Surrogate-model predictions

Formula; Symmetry; Case; Functional; Result
4H-SiC; P63mc; extra, interstitial Si atom beside K in place of one Si atom; surrogate HSE06; binding energy in the neutral charge state 5.11 eV
alpha-Al2O3; R-3c; substitutional Se on the O site in the first coordination shell of the N_i defect; estimated HSE06; binding energy (positive if they attract) (Se_O(+1) + N_i(+1) → Se_O–N_i(+2)) 0.75 eV